Machine-learning estimates, not calculations

diamond-cubic germanium, molybdenum interstitial migration, q = +3 by surrogate hybrid DFT (HSE06) -> migration barrier 1.41 eV
rutile germanium oxide, tungsten interstitial migration, q = +2 by surrogate DFT (r2SCAN) -> migration barrier 2.05 eV